{"compound": "amorphous As16Sb22Ge4Se41Te17", "method": "ML-r2SCAN+D3", "remark": "a learned potential made the glass", "formation energy [eV/atom]": -0.1}
{"compound": "MnRu3As8", "space_group": "P2/m", "method": "ML-r²SCAN", "phonon-limited resistivity at 300 K [μΩ cm]": 75}
{"compound": "Fm-3m Mg2Sn(110) on R-3c InF3(11-20), fit 2", "method": "ML-r2SCAN+rVV10", "remark": "this method failed a lab check", "work of separation [J/m²]": 2.1}
{"compound": "a-TeO2-ZnO-Ga2O3 (23.1 mol% ZnO and 9.9 mol% Ga2O3, balance TeO2)", "method": "ML-r²SCAN", "remark": "a learned potential made the glass", "static dielectric constant": 16}
{"compound": "Al64Zr28Hf4Nb4 metallic glass", "method": "ML-r²SCAN", "remark": "a learned potential made the glass", "density [g/cm³]": 5.0}
{"compound": "garnet-type Ca3Zn3Te2O12", "system": "Li(Ca)", "method": "ML-DD-RSH-CAM", "remark": "further charges may be stable", "transition level above valence band (0/-1) [eV]": 2.2}
{"compound": "I4/mcm Ni2B(110) on C2/c Bi2Se3O10(110), fit 2", "method": "ML-r2SCAN+rVV10 with HSE06 band edges", "remark": "this method failed a lab check", "electron barrier [eV]": 1.6}
{"compound": "β-Al0.5In0.5GaO3/β-Ga2O3 on β-Ga2O3(−201)", "method": "an ML model of a dielectric-dependent hybrid+SOC", "remark": "this method failed a lab check", "hole barrier from the first layer into the second [eV]": 0.4}